Estimates from a network trained on simulations for possibly hypothetical materials (not first-principles results).

| Compound | Symmetry | Case | Functional | Remark | Result |
|---|---|---|---|---|---|
| CdS(000-1)–BeCu interface | - | - | ML-DFT-r2SCAN | - | energy per unit interface area 0.45 J/m² |
| crystalline Ti3Os/a-Al2O3, with 2 interfacial O atoms per nm² | - | - | ML-DFT-r2SCAN | a learned potential made the glass | rigid work of separation 3.66 J/m² |
| amorphous Si63Al26B11 oxide | - | - | ML-r2SCAN+rVV10 | a learned potential made the glass | Young modulus 69 GPa |
| a-Hf0.4La0.36Zr0.24OxNy (N/(N+O) = 0.12) | - | - | ML-r2SCAN with HSE06's shift | a learned potential made the glass; this method failed a lab check | estimated Tauc gap energy ET 4.00 eV |
| Ca5Cu6InMg7(1 0 -2) | P21/m, No. 11 | - | ML-DFT-r2SCAN | - | r2SCAN-calculated oxygen adsorption energy ΔE_O -2.40 eV |
| AlSeO4·H2O | C2/c, No. 15 | - | ML-r2SCAN+U | without LO-TO splitting | highest-frequency Γ mode without LO–TO splitting 3669 1/cm |
| Ba3Mo2Zn(10-11) | P-3m1, No. 164 | - | ML-RPBE | - | Cl adsorption energy (RPBE) -2.63 eV |
| Ir2Au3 | R-3m | - | ML-DFT-r2SCAN | - | shear modulus μ 53 GPa |
| Ba4GeP4 | P42/nmc, No. 137 | - | ML-HSE06 with spin-orbit coupling | - | estimated bandgap energy 0.76 eV |
| InSiTe3(0001)/Sb2Te3(0001) interface | - | - | ML-r2SCAN+rVV10 with HSE06 band edges | - | VBM of InSiTe3 relative to Sb2Te3 -0.63 eV |
| a-SiO2-CaO-Al2O3 (42.7 mol% CaO and 12.4 mol% Al2O3, balance SiO2) | - | - | ML-DFT-r2SCAN | a learned potential made the glass | dielectric constant κ (static) 8.3 |
| a-TeO2-Al2O3-GeO2-Ga2O3 (22.5 mol% GeO2, 15.4 mol% Al2O3 and 3 mol% Ga2O3, balance TeO2) | - | - | ML-r2SCAN+rVV10 | a learned potential made the glass | mass per unit volume 4.72 g/cm³ |
| tilasite (AsCaFMgO4) | - | Ag_Mg, in the growth environment that most promotes this defect | ML-r2SCAN with HSE06 band edges | further charges may be stable | formation energy for EF in the middle of the band gap 1.35 eV |
| Ag2MgAlF7 | Imma | - | ML-DFT-r2SCAN | - | effective mass of a hole (m*h) 22.8 m0 |
| AgPd2Zr | P4/mmm, No. 123 | Ag and Pd on each other's sites, charge: 0 | ML-DFT-r2SCAN | - | total energy change on exchanging the positions of two nearby atoms 0.14 eV |
| Ge3Ti(2 1 0) | Fm-3m, No. 225 | - | an ML model of the study of adsorption in HSE06 (starting from r2SCAN's structures) | - | HSE06 adsorption energy of H 0.02 eV |
| Al2LiO4 | Fd-3m, No. 227 | - | ML-DFT-r2SCAN | - | E_form -2.78 eV per atom |
| BeGeIn10MgO24Zn5 | Cm, No. 8 | - | ML-DFT-HSE06 | - | estimated bandgap energy 2.76 eV |
| ErGeNa | Amm2, No. 38 | - | ML-DFT-r2SCAN | - | plasma frequency 1.00 eV |
| AlAs2Ga(1 1 2) | P-4m2, No. 115 | - | ML-RPBE | - | H adsorption energy (RPBE) 0.68 eV |
| a-ZnO-SnO2-WO3 (24 mol% SnO2 and 8 mol% WO3, balance ZnO) | - | - | ML-r2SCAN+rVV10 | a learned potential made the glass | formation energy -1.71 eV per atom |
| GeNbNi | Pnma, No. 62 | - | ML-DFT-r2SCAN | - | mean linear CTE at room temperature 8.6 10⁻⁶/K |
| BAs(001)–LaSn3 interface | - | - | ML-r2SCAN with HSE06 band edges | this method failed a lab check | n-type SBH 1.22 eV |
| Bi3Lu3O18RuSi2 | P-1, No. 2 | - | ML-DFT-HSE06 | - | estimated bandgap energy 1.27 eV |